Machine-learning estimates, not calculations

4H-SiC (P63mc), Cu_Si-C_i complex | estimated HSE06 (remark: shallow levels aren't counted) | thermodynamic +2/+1 level above the valence band: 0.02 eV
monoclinic HfO2, C on O's site next to Mo on Hf's site | ML-HSE06 | fixed-charge binding energy (q = +4): 0.28 eV